Surrogate-model predictions

Task: estimate the ML-r2SCAN+rVV10 result for orthorhombic BaZnOS(110) deposited on rhombohedral Th3N4(0001).
Answer: work of separation per unit area 1.66 J m⁻²

Task: estimate the ML-r2SCAN+rVV10 result for Fm-3m Al(111) on Fm-3m SrSe(100) (remark: this method failed a lab check: work of separation).
Answer: work of separation per unit area 0.56 J m⁻²

Q: What does ML-r2SCAN+rVV10 give for tetragonal ZrH2(101) deposited on tetragonal Rb2HgO2(001) (remark: this method failed a lab check: work of separation)?
A: The work of separation per unit area is 0.23 J m⁻².

Task: estimate the ML-r2SCAN+rVV10 result for orthorhombic NiSi(001) deposited on orthorhombic Fe3C(010).
Answer: work of separation per unit area 3.86 J m⁻²

Q: What does ML-r2SCAN+rVV10 give for cubic SrPd2(111) deposited on monoclinic In2Ge2O7(110) (remark: this method failed a lab check: work of separation)?
A: The work of separation per unit area is 1.69 J m⁻².

Task: estimate the ML-r2SCAN+rVV10 result for cubic Ir(110) deposited on hexagonal LaCu2(10-10).
Answer: work of separation per unit area 4.67 J m⁻²

Task: estimate the ML-r2SCAN+rVV10 result for monoclinic As2Se3(010) deposited on cubic Li2Se(110).
Answer: work of separation per unit area 0.39 J m⁻²

Task: estimate the ML-r2SCAN+rVV10 result for P63/mmc Ru(0001) on P-31m Ta2N(0001).
Answer: work of separation per unit area 6.25 J m⁻²

Task: estimate the ML-r2SCAN+rVV10 result for bcc V(100) deposited on tetragonal CdSnAs2(110) (remark: this method failed a lab check: work of separation).
Answer: work of separation per unit area 2.86 J m⁻²

Q: What does ML-r2SCAN+rVV10 give for cubic NiAl(111) deposited on tetragonal CuInSe2(110) (remark: this method failed a lab check: work of separation)?
A: The work of separation per unit area is 1.67 J m⁻².

Task: estimate the ML-r2SCAN+rVV10 result for bcc Mo(100) deposited on monoclinic TaON(11-1) (remark: this method failed a lab check: work of separation).
Answer: work of separation per unit area 3.05 J m⁻²

Q: What does ML-r2SCAN+rVV10 give for β-Ba2TiO4(10-1) deposited on pyrochlore Ca2Nb2O7(110)?
A: The work of separation per unit area is 1.13 J m⁻².

Task: estimate the ML-r2SCAN+rVV10 result for I4/m Nb5Se4(110) on P-3m1 Ta2C(0001).
Answer: work of separation per unit area 2.62 J m⁻²

Task: estimate the ML-r2SCAN+rVV10 result for hexagonal AuSn(10-10) deposited on rhombohedral PtTe(0001).
Answer: work of separation per unit area 0.71 J m⁻²

Task: estimate the ML-r2SCAN+rVV10 result for hexagonal Dy(10-11) deposited on hexagonal Mg(0001).
Answer: work of separation per unit area 1.67 J m⁻²

Q: What does ML-r2SCAN+rVV10 give for hexagonal TaSi2(10-11) deposited on rhombohedral RbDyS2(0001) (remark: this method failed a lab check: work of separation)?
A: The work of separation per unit area is 0.37 J m⁻².

Q: What does ML-r2SCAN+rVV10 give for Cmc21 Sr2Nb2O7(010) on Pnma Nd2S3(101)?
A: The work of separation per unit area is 0.81 J m⁻².

Task: estimate the ML-r2SCAN+rVV10 result for Cmcm YGe(010) on R-3m RbTbSe2(10-11) (remark: this method failed a lab check: work of separation).
Answer: work of separation per unit area 0.73 J m⁻²

Task: estimate the ML-r2SCAN+rVV10 result for α-Ta(100) deposited on cubic CrN(100) (remark: this method failed a lab check: work of separation).
Answer: work of separation per unit area 2.83 J m⁻²

Q: What does ML-r2SCAN+rVV10 give for Pnma SnS(100) on I4/mmm La2O2Te(103)?
A: The work of separation per unit area is 0.53 J m⁻².

Q: What does ML-r2SCAN+rVV10 give for β-Mn-type Mo3Al2C(110) deposited on rhombohedral CdCl2(0001) (remark: this method failed a lab check: work of separation)?
A: The work of separation per unit area is 0.44 J m⁻².

Q: What does ML-r2SCAN+rVV10 give for TiN(001) on a TiAl-terminated antiperovskite-structured Ti3AlN(001) substrate (remark: this method has passed no lab check, and failed one on pairs that react)?
A: The interface separation energy is 2.12 J m⁻².

Q: What does ML-r2SCAN+rVV10 give for D88 Ti5Si3(10-11) deposited on orthorhombic KAuO2(011) (remark: this method failed a lab check: work of separation)?
A: The work of separation per unit area is 4.84 J m⁻².

Task: estimate the ML-r2SCAN+rVV10 result for tetragonal FeNi(001) deposited on rhombohedral Ti2O3(11-20).
Answer: work of separation per unit area 2.78 J m⁻²